Machine-learning estimates, not calculations

* wurtzite AlN, N_i defect adjacent to P occupying one N site: estimated HSE06 (remark: shallow levels aren't counted) transition level for +5/+3 relative to the VBM 0.17 eV
* wurtzite ZnO, H_i interstitial beside interstitial Cu: ML-HSE06 (remark: shallow levels aren't counted) +3/+2 charge-state transition energy above the VBM 0.33 eV